| compound | method | remark | Young's modulus [GPa] |
|---|---|---|---|
| amorphous Hf86Ti8Y6 oxynitride with 34% N | ML-r²SCAN+rVV10 | a learned potential made the glass | 159 |